All values below are estimates from a machine-learned model of what the named method would give, not calculations or measurements. Some random noise has been added.

At the ML-predicted HSE06 level, the pair binding energy (energy of the isolated neutral defects minus that of the neutral pair) for a defect pair in Y2O3 (Ia-3) with one Sb atom in place of a host O atom next to H occupying one O site is about 1.1 eV.
This section concerns one Ga atom in place of a host Mo atom directly beside an empty Mo lattice site in monolayer MoSe2, whose neutral-state binding energy in ML-predicted HSE06 is about 1.2 eV.
The ML-predicted HSE06 functional places the defect-pair binding energy for fluorite CeO2 with a single Mn atom replacing Ce sitting right next to an extra Ta atom between lattice sites (remark: all defects neutral) at 3.7 eV.
The ML-predicted HSE06 value of the binding energy (energy released when two neutral defects form a neutral pair) for Bi occupying one Mo site in the first coordination shell of an extra N atom on the monolayer in monolayer MoTe2 is 1.1 eV.
The ML-predicted HSE06 data give the pair binding energy for one Ru atom in an interstitial position with one In atom in place of a host Ce atom as its nearest neighbour in fluorite CeO2 (remark: all defects neutral) as 2.0 eV.
Note that the ML-predicted HSE06 pair binding energy (energy of the isolated neutral defects minus that of the neutral pair) for zinc-blende ZnSe containing the Si-on-Zn substitution and interstitial Ag as nearest neighbours is 0.6 eV.
If ML-predicted HSE06 is used for the nearest-neighbour configuration of substitutional Mn on the La site and an empty La lattice site in hexagonal La2O3, the resulting neutral-pair binding energy (positive when the pair is more stable than its separate neutral parts) is 1.3 eV.
When a defect pair in monolayer MoSe2 with one Hf atom adsorbed on the sheet next to an adsorbed Zr atom (remark: all defects neutral) is treated with ML-predicted HSE06, the defect-defect binding energy is about 2.2 eV.
Using ML-predicted HSE06, we find that the defect-defect binding energy for B at an interstitial site and Pd at a site normally held by Zr on neighbouring sites in Hf0.5Zr0.5O2 in hafnia's polar orthorhombic form, with Hf and Zr in alternate (001) planes (remark: all defects neutral) is 6.5 eV.
The defect-pair binding energy that ML-predicted HSE06 assigns to H at an interstitial site and P occupying one N site side by side in BN (F-43m) (remark: all defects neutral) is 0.7 eV.
